HfTe3O8 (#206) by ML-r2SCAN -> electron Frohlich coupling 3.57
BaGa(LuO3)F2 (#190) by ML-r2SCAN -> electron Frohlich coupling 2.79
PtSe (#84) by ML-r2SCAN -> electron Frohlich coupling 0.078
MnBe6PtO8 (#4) by ML-r2SCAN -> electron Frohlich coupling 1.89